Surrogate-model predictions

[ML-r2SCAN+rVV10] BaZnO2(10-10) deposited on BaF2(110): work of separation = 1.01 J m-2
[ML-r2SCAN+rVV10] SrNbO3(100) deposited on CaF2(110) (remark: this method failed a lab check: work of separation): work of separation = 1.15 J m-2
[ML-r2SCAN+rVV10] Nb3Pt(110) deposited on hexagonal NbN(10-10): work of separation = 4.23 J m-2
[ML-r2SCAN+rVV10] Ca3SiO(100) deposited on Er2O2Se(0001): work of separation = 0.93 J m-2